ML estimates for possibly hypothetical materials (not calculations).

Within ML-DD-RSH-CAM, the point defect Tl_{S} in Ni3S4Tl2 (space group Fmmm, #69) (remark: further charges may be stable) is found to have a transition level above valence band (0/-1) of 1.19 eV. Within ML-HSE06, the point defect V_{U} in BaBi2O9U2 (space group Cmc21, #36) (remark: further charges may be stable) is found to have a transition level above valence band (0/-1) of 0.95 eV.